Estimates, from a fitted model

# ML-estimated lattice thermal conductivity [W/(m K)]; ML-estimated formation enthalpy [eV per atom]; ML-estimated melting temperature [K]; ML-estimated bulk modulus [GPa]; ML-estimated Debye temperature θ_D [K]
SnHg4Se6: 0.48 -0.29 935 36.0 140
LiNiAs: 3.1 -0.52 1146 77 310
Sr5Cr2Bi6: 1.1 -0.72 1253 38.8 160
cubic Nb0.81CoGe0.05As0.95 (F-43m): 5.0 -0.52 1637 181 390
Ga0.4In0.6P: 31 -0.42 1320 76 340
Sr11Al4In2Sb12P2: 0.9 -0.9 1378 40.5 220
SrFeCoSbP: 4.1 -0.66 1388 72 290
K10Cd4Ge4Se17: 0.68 -1.0 1000 21.1 180
FAsS: 2.2 -1.0 464 14.9 200
Gd2SnS4: 1.3 -1.8 1540 67 260
Ti0.59W0.41B2: 39 -0.76 2999 276 850
Eu0.95Sr0.05CuSb: 2.2 -0.8 1419 50 240
AlGa2HgGeAs5: 3.4 -0.28 1141 72 280
SrScAs: 3.9 -1.1 1955 53 290
TaNbSn: 5.4 -0.19 2021 167 260
ordered Mg0.5Zn0.5CuTe2: 3.9 -0.45 1062 47.0 200
tetragonal Ni3Au2 (I4/mmm): 5.1 0.02 1352 174 270
CdGaP: 4.7 -0.28 997 64 280
Fe0.45Cr0.55Sb2: 2.3 -0.07 1063 86 280
K0.05Li0.95NO3: 2.3 -1.0 528 32.7 420
Ca2.6La1.4Bi3: 1.9 -1.1 1682 41.9 190
Gd2Cr2C3: 11 -0.40 1911 140 380
AgFe0.5Al0.5O2: 15 -1.7 1585 158 390
CuIn0.44Al0.56Te2: 4.3 -0.41 1142 48.1 210
Ba2GaHoO4: 1.6 -3.0 1742 86 290
Bi2CaS2: 1.4 -1.0 1145 43.2 180
CaZn2Bi2: 1.9 -0.40 1040 47.2 190
HoSrIn: 2.2 -0.42 1323 38.2 200
CuAs2 (P21/c): 2.2 -0.08 865 82 300
RuSn2Te: 2.4 -0.31 1267 87 230
Al3Ru6S4: 6.2 -0.66 1636 169 390
GeSbTe3: 0.75 -0.13 782 35.5 170